Formula  Functional  Remark  Work of separation W_sep [J/m2]
RhSi (110) [P213]/MgSiAs2 (110) [I-42d]  ML-r2SCAN+rVV10  this method failed a lab check  1.50